Estimates for ideal, clean interfaces

{"formula": "KCl(100) covered by Ca₄Al₆O₁₃(100)", "xc": "ML-r2SCAN+rVV10", "work of separation [J/m²]": 0.63}
{"formula": "Pnnm Zr2Se(010) on I4/mmm Pa(101)", "xc": "ML-r2SCAN+rVV10", "work of separation [J/m²]": 3}
{"formula": "Fe(110) covered by SrSn(111)", "xc": "ML-r2SCAN+rVV10", "work of separation [J/m²]": 2.22}
{"formula": "C2/m Ni3Sn4(100) on P63/mmc Ta4AlC3(0001)", "xc": "ML-r2SCAN+rVV10", "work of separation [J/m²]": 3.6}
{"formula": "MoSi₂(101) covered by SrSn(111)", "xc": "ML-r2SCAN+rVV10", "work of separation [J/m²]": 1.59}
{"formula": "InTaO₄(010)–Pb(001) interface", "xc": "ML-r2SCAN+rVV10", "remark": "this method failed a lab check: a work of adhesion's change between two substrates", "work of separation [J/m²]": 0.63}
{"formula": "ThRh₃(100) covered by TiO(201̄)", "xc": "ML-r2SCAN+rVV10", "work of separation [J/m²]": 4.7}
{"formula": "V₆Si₅(010) covered by Ta₂Si(101)", "xc": "ML-r2SCAN+rVV10", "work of separation [J/m²]": 4.1}
{"formula": "I4/mmm Pt2Si(100) on P63mc ZnS(10-10) [4H polytype]", "xc": "ML-r2SCAN+rVV10", "remark": "this method failed a lab check: work of separation", "work of separation [J/m²]": 1.25}
{"formula": "LaZn₅(0001) covered by In(001)", "xc": "ML-r2SCAN+rVV10", "work of separation [J/m²]": 1.79}
{"formula": "GaGeTe(0001) covered by VNi₃(101)", "xc": "ML-r2SCAN+rVV10", "remark": "this method failed a lab check: work of separation", "work of separation [J/m²]": 1.75}
{"formula": "FePd(101) covered by Nb₅N₆(0001)", "xc": "ML-r2SCAN+rVV10", "work of separation [J/m²]": 2.41}
{"formula": "LaSe(100) covered by Zr(101̄1)", "xc": "ML-r2SCAN+rVV10", "work of separation [J/m²]": 1.77}
{"formula": "Ir₂P(100) covered by CrB(111)", "xc": "ML-r2SCAN+rVV10", "work of separation [J/m²]": 5.49}
{"formula": "Cmcm BaPd(010) on Pnma Ni2Si(100)", "xc": "ML-r2SCAN+rVV10", "work of separation [J/m²]": 1.89}
{"formula": "BaAg₂(011) covered by AuSn₄(010)", "xc": "ML-r2SCAN+rVV10", "work of separation [J/m²]": 1.15}